These calculated values have been blurred a little, so none is exact.

According to approximate DFT-HSE06, the transition level below conduction band (+1/0) for the Mg_Zr–Y_Zr complex in m-zirconium oxide (remark: the host may rearrange around Mg_Zr–Y_Zr(+1)) equals 4.69 eV.
We report the approximate HSE06+SOC hole barrier from the first layer into the second for Al0.125Ga0.875Sb/Al0.6875Ga0.3125Sb on GaSb(001) as about 0.3 eV.
For a system consisting of the Hf_Si–O_i complex in beta-trisilicon tetranitride, the approximate DFT-HSE06 binding energy (positive if they attract) (between neutral defects) is 1.09 eV.
The approximate DFT-HSE06 binding energy (positive if they attract) (between neutral defects) for the Zr_Ga–Zr_Ga complex in monoclinic gallia is -0.38 eV.
For In2O3 (110) (Ia-3) with a ScNi2 (110) (Fd-3m) overlayer (remark: this method failed a lab check: a barrier's change between two metals on one substrate), the electron barrier at the approximate r2SCAN+rVV10 with HSE06 band edges level of theory is about -0.57 eV.
For the unrelaxed work of separation for 1L α-In2Se3 (octahedral In down) supported on Zn (10-10), the approximate r2SCAN+rVV10 value is 1.11 J/m².
In approximate DFT-r2SCAN, the partition energy (inside Al0.25Ga0.75N less inside GaN) associated with Te in place of N at the interface of Al0.25Ga0.75N on GaN(0001) (2.85×10¹⁴ per cm²) is 0.18 eV.
As for a MoO3/GaSe heterobilayer (remark: unreliable, as it has next to no gap), the electron barrier from the lower sheet into the upper with approximate r2SCAN+rVV10 with HSE06 band edges comes out at -1.95 eV.
We report the approximate DFT-r2SCAN lowest energy found relative to the nearest pair (charge +2, 4.52 Å apart) for Sn on Si's site next to Te on Si's site in diamond cubic Si (Fd-3m) as about 0.2 eV.
With the approximate DFT-HSE06 functional, the migration barrier (within the (0 0 1) plane) for vacancy-assisted diffusion of substitutional boron on silicon sites in 4H-carborundum (charge state -2, unpaired electrons: 3) works out to 4.0 eV.
Entry for interstitial O next to interstitial O in β-Si3N4 (P63/m) (remark: O_i–O_i(-4) may not be converged; O_i–O_i can rearrange into a lower defect; the host may rearrange around O_i(-2)): approximate PBE0 binding energy (positive if they attract) (O_i(-2) + O_i(-2) → O_i–O_i(-4)) = about -1.27 eV.
